Estimates for ideal, clean interfaces

| formula | functional | remark | work of separation [J m⁻²] |
|---|---|---|---|
| film of MoN (112̄0) [P6₃mc] on Ta₃N₅ (110) [Cmcm] | surrogate r2SCAN+rVV10 | this method failed a lab check: work of separation | 2.62 |
| film of Co₂FeAl (110) [Fm3̄m] on Bi (0001) [R3̄m] | surrogate r2SCAN+rVV10 | - | 1.38 |
| film of PtIn₂ (110) [Fm3̄m] on SiC₂N₄ (110) [Pn3̄m] | surrogate r2SCAN+rVV10 | this method failed a lab check: work of separation | 0.56 |
| film of NiMnSb (100) [F4̄3m] on SrHCl (001) [P4/nmm] | surrogate r2SCAN+rVV10 | this method failed a lab check: work of separation | 0.7 |
| film of CoSi (100) [P2₁3] on BAsO₄ (100) [I4̄] | surrogate r2SCAN+rVV10 | this method failed a lab check: work of separation | 0.6 |
| film of Pa (101) [I4/mmm] on Ag₂BaGeS₄ (110) [I4̄2m] | surrogate r2SCAN+rVV10 | this method failed a lab check: work of separation | 2.75 |
| film of YbHg (100) [Pm3̄m] on MoTe₂ (0001) [P6₃/mmc] | surrogate r2SCAN+rVV10 | this method failed a lab check: work of separation | 1.24 |
| film of KO (111) [Cmce] on GaF₃ (011̄2) [R3̄c] | surrogate r2SCAN+rVV10 | - | 0.62 |
| film of LaNi₂ (111) [Fd3̄m] on ZrRu (111) [Pm3̄m] | surrogate r2SCAN+rVV10 | - | 3.22 |
| film of NiSb (0001) [P6₃/mmc] on MoGe₂ (100) [Pnma] | surrogate r2SCAN+rVV10 | - | 3.24 |
| film of Ag (111) [Fm3̄m] on VNi₃ (001) [I4/mmm] | surrogate r2SCAN+rVV10 | - | 3.17 |
| film of Ba₃V₂O₈ (0001) [R3̄m] on BiTaO₄ (010) [Pnna] | surrogate r2SCAN+rVV10 | - | 0.71 |